ML estimates for real and hypothetical materials.

With ML-r²SCAN, we obtain for Mg3Al8Sn3O22 (space group C2, no. 5) a bulk modulus under hydrostatic loading of 178 GPa.
Calculations on Ba2CdP2 (space group Cmc2_1, no. 36) with ML-r²SCAN+rVV10 yield a bulk modulus under hydrostatic loading of 42 GPa.
With ML-r²SCAN+rVV10, we obtain for Cs2K3RbBa12O15 (space group P2/m, no. 10) a bulk modulus under hydrostatic loading of 47 GPa.
With ML-r²SCAN, we obtain for AgIrH6 (space group R-3, no. 148) a bulk modulus under hydrostatic loading of 38 GPa.